A fitted model's guesses for known or invented materials (not calculations):

[ML-r2SCAN] CdCuCe (P-62m, no. 189): interband imaginary permittivity ε″ at 3 eV = 9
[ML-r2SCAN] PtAlCrV (Pmmm, no. 47): interband imaginary permittivity ε″ at 3 eV = 20
[ML-r2SCAN] ordered Zr2Si0.5Sn0.5 (P4/mcc, no. 124): interband imaginary permittivity ε″ at 3 eV = 13
[ML-r2SCAN] La4Zn2InAl (R-3m): interband imaginary permittivity ε″ at 3 eV = 10